Calculated results with some random noise added

{"compound": "wurtzite AlN", "space_group": "P63mc", "system": "Sc occupying one Al site paired with one Be atom in place of a host Al atom at nearest-neighbour distance", "method": "approximate HSE06", "association energy for Be_Al(-1) + Sc_Al(0) → Be_Al–Sc_Al(-1) [eV]": -0.22}
{"compound": "monoclinic HfO2", "system": "C on O's site next to C on O's site", "method": "approximate HSE06", "remark": "C_O–C_O(+8) may not be converged; the host may rearrange around C_O–C_O(+8); a level of C_O–C_O may be missing", "fixed-charge binding energy for C_O(+4) + C_O(+4) → C_O–C_O(+8) [eV]": -2.17}